Approximate values from a learned model for real and hypothetical materials.

compound; symmetry; case; method; remark; result
Mo3 Pt1; No. 8; -; ML-DFT (r2SCAN); -; resistivity times mean free path 10.1 ×10⁻¹⁶ Ω m²
Ag2ScInS4; P21; -; ML-DFT (r2SCAN); -; vibrational free energy (100 K) 24.7 meV/atom
Cr1 In3 Rh4; No. 123; -; ML-DFT (r2SCAN); -; states at the Fermi level 0.434 per eV per atom
Y2Hg2Sn; P4/mbm; -; ML-DFT (r2SCAN); -; resistivity times mean free path along worst axis 33.8 ×10⁻¹⁶ Ω m²
Cd1 Ge1 Na2 Se4; No. 5; -; ML-r2SCAN+rVV10; -; distance to the next valence band 0.208 eV
La3Ag4In2; C2/m; -; ML-DFT (r2SCAN); -; Young's modulus 53 GPa
Cl6 H1 Na1 Pd1; No. 149; -; ML-r2SCAN+rVV10; -; electron mass (in the ab plane) 3.2 m_e
La3Ti2Se6; R-3m; -; ML-DFT (r2SCAN); -; bulk over shear modulus 2.20
N1 O2 S4 Sm5; No. 160; calculated at 300 K; ML-DFT (r2SCAN); -; median free path (heat carriers) 42 nm
Sr2HoAsC2O10; I222; -; ML-r2SCAN+SOC; -; conduction spin splitting 0.0 meV
FeSi-type ZrSb; -; -; ML-DFT (r2SCAN); -; reflectance (550 nm) 46.1 %
Ir3 Pt5; No. 72; -; ML-DFT (r2SCAN); -; Debye temperature 301 K
ordered Ba2.5Ca0.5Mg2; No. 123; -; ML-DFT (r2SCAN); -; formation energy with spin-orbit coupling -0.07 eV/atom
RbAg2VSe4; Ama2; -; ML-r2SCAN+rVV10; -; Young's modulus 20.3 GPa
Ba1 Se12 Y2 Zr4; No. 12; -; ML-r2SCAN+rVV10; -; estimated least direct gap 1.51 eV
InAsO4; P2/c; interstitial O; ML-r2SCAN with HSE06 band edges; further charges may be stable; transition level below conduction band (+1/0) 1.86 eV